Rough figures, taken from calculations and perturbed at random

approximate hybrid DFT (HSE06) run on 3C-SiC, N–N complex (N_C–N_C) finished: pairing energy for N_C^• + N_C^• → (N_C-N_C)^•• (energy cost of separating the pair) = -0.24 eV
approximate hybrid DFT (HSE06) run on O4 Si1 Zr1 in I4_1/amd, La–La complex (La_Zr–La_Zr) finished: pairing energy for La_Zr^× + La_Zr^× → (La_Zr-La_Zr)^× (energy cost of separating the pair) = 0.42 eV
approximate hybrid DFT (HSE06) run on alpha-quartz SiO2, Mg–F complex (Mg_Si–F_i) (remark: Mg_Si–F_i(+2) can rearrange into a lower defect; the host may rearrange around Mg_Si–F_i(+2); Mg_Si–F_i can rearrange into a lower defect; the host may rearrange around Mg_Si(+1); a lower state of Mg_Si(+1) may be missing; F_i(+1) can rearrange into a lower defect; F_i can rearrange into a lower defect) finished: pairing energy for Mg_Si^• + F_i^• → (Mg_Si-F_i)^•• (energy cost of separating the pair) = 1.47 eV
approximate hybrid DFT (HSE06) run on Al1 N1, Ga–Li complex (Ga_Al–Li_Al) finished: pairing energy for Ga_Al^× + Li_Al^• → (Ga_Al-Li_Al)^• (energy cost of separating the pair) = -0.18 eV
approximate hybrid DFT (HSE06) run on O1 Zn1, S–vacancy complex (S_O–Va_O) (remark: the host may rearrange around S_O(+2)) finished: pairing energy for EF at the VBM (energy cost of separating the pair) = 0 eV
approximate hybrid DFT (HSE06) run on As1 Ga1, C–S complex (C_As–S_As) finished: pairing energy for neutral pair from neutral constituents (energy cost of separating the pair) = 1.71 eV
approximate hybrid DFT (HSE06) run on C in Fd-3m, Sn on C's site next to a vacancy of C finished: pairing energy for Sn_C^× + Va_C^•• → (Sn_C-Va_C)^•• (energy cost of separating the pair) = 9.21 eV
approximate hybrid DFT (HSE06) run on beta-Ga2O3 in C2/m, S on O's site next to a vacancy of Ga (remark: S_O–v_Ga(+5) may not be converged; S_O–v_Ga can rearrange into a lower defect; S_O(+4) may not be converged; the host may rearrange around S_O(+4); v_Ga(+1) can rearrange into a lower defect; the host may rearrange around v_Ga(+1); v_Ga can rearrange into a lower defect) finished: pairing energy for S_O^•••• + Va_Ga^• → (S_O-Va_Ga)^••••• (energy cost of separating the pair) = 7.3 eV
approximate hybrid DFT (HSE06) run on ordered Hf0.5Zr0.5O2 in Pc, Mg–Y complex (Mg_Hf–Y_Hf), ordered mixed crystal (remark: Mg_Hf–Y_Hf(-3) can rearrange into a lower defect; Mg_Hf–Y_Hf can rearrange into a lower defect) finished: pairing energy for Mg_Hf′′ + Y_Hf′ → (Mg_Hf-Y_Hf)′′′ (energy cost of separating the pair) = 0 eV
approximate hybrid DFT (HSE06) run on Ga1 N1, Mg–F complex (Mg_Ga–F_i) (remark: Mg_Ga–F_i can rearrange into a lower defect; F_i can rearrange into a lower defect) finished: pairing energy for neutral pair from neutral constituents (energy cost of separating the pair) = 1.43 eV
approximate hybrid DFT (HSE06) run on HfO2 in Pca21, Si on Hf's site next to Si on Hf's site finished: pairing energy for Si_Hf^× + Si_Hf^× → (Si_Hf-Si_Hf)^× (energy cost of separating the pair) = 1.36 eV
approximate hybrid DFT (HSE06) run on Si, Ga–Li complex (Ga_Si–Li_i) finished: pairing energy for EF at midgap (energy cost of separating the pair) = 0.51 eV